These calculated values have been blurred a little, so none is exact.

For the Schottky barrier height for electrons for Pd5In3 on 4H-SiC(000-1) (remark: this method failed its lab check), the approximate r2SCAN with HSE06 band edges value is 1.13 eV.
The approximate hybrid DFT (HSE06) metastable Ec − ε(3+/2+) for the Cu_i–N_O pair in monoclinic hafnium dioxide (P2_1/c, #14) is 4.47 eV.
Modelling crystalline Re3Ir on top of a-HfO2 (remark: a learned potential made the glass) with approximate DFT (r2SCAN), one finds that the work per unit area to separate the interface without relaxation is 2.1 J/m².
Based on approximate r2SCAN+rVV10 with HSE06 band edges, the Ev(InSe) - Ev(CaAl4O7) for indium monoselenide (0001) [P6_3/mmc] on top of grossite calcium dialuminate (100) is estimated at 1.63 eV.
System: Cu alloyed with Pd (T = 550 K); functional: approximate DFT (r2SCAN); Gibbs free energy of grain boundary segregation: -0.10 eV.
Approximate DFT (r2SCAN) predicts the relative energy of the most stable configuration found at 4.2 Å separation (q = +2, closest pair set to zero) for the Vac_O–Al_Sc pair in C-type scandium(III) oxide to be 0.5 eV.
Density functional theory with approximate hybrid DFT (HSE06) puts the metastable Ec − ε(-/2-) for the Ga_Mg–Ga_Mg pair in rock salt magnesium monoxide at 0.80 eV.
Approximate DFT (r2SCAN) interface segregation energy with respect to a bulk-like site in Si0.25Ge0.75 for the Ge/Si0.25Ge0.75(001) heterojunction with an interfacial Ge or Si atom replaced by Sn (1.59×10¹⁴ cm⁻²) (remark: the alloy is an ordered stand-in): 0.0 eV.
According to approximate r2SCAN+rVV10, the work per unit area to separate the interface into two free surfaces for a trigonal discandium carbide (0001)/C15 YRh2(111) junction equals 2.44 J/m².
What does approximate PBE0 give for the metastable ε(2-/3-) − Ev of the Ta_Hf–La_Hf pair in ferroelectric orthorhombic hafnium dioxide? 5.86 eV.
Based on approximate DFT (r2SCAN), the energy change on moving the impurity from bulk silicon to the interface for the Si0.5Ge0.5/Si(111) interface containing F interstitials (1.95×10¹⁴ cm⁻²) (remark: the alloy is an ordered stand-in) is estimated at about -0.03 eV.
At the approximate DFT (r2SCAN) level, the energy to move the dopant from the silicon interior to the GaP interior for the GaP/Si(001) interface containing F interstitials (1.69×10¹⁴ cm⁻²) is 0.07 eV.
Approximate DFT (r2SCAN) pairing energy (positive means attraction) for O_As[-] + Vac_As[-] -> (O_As–Vac_As)[2-] for the Vac_As–O_As pair in zinc blende gallium monoarsenide (F-43m, #216) (remark: O_As–v_As(-2) can rearrange into a lower defect; the host may rearrange around O_As–v_As(-2); O_As–v_As can rearrange into a lower defect; the host may rearrange around O_As(-1); v_As can rearrange into a lower defect): 0.5 eV.
The short answer is that the approximate hybrid DFT (HSE06) Ec − ε(0/-) for the Ga_Si–Al_Si pair in quartz (silicon(IV) oxide) (P3_221, #154) is 6.4 eV.
The value we adopt for the approximate PBE0 ε(+/0) − Ev of the Hf_Si–Hf_Si pair in alpha-quartz silicon(IV) oxide (P3_221, #154) is about 1.94 eV.
